# Learned estimates of DFT results for known or invented materials

Crystal & Functional & Remark & Predicted E_Tauc [eV] \\
\hline
amorphous Hf81Zr15Ta4 oxide & ML-r2SCAN with HSE06's shift & a learned potential made the glass; this method failed a lab check & 5.20 \\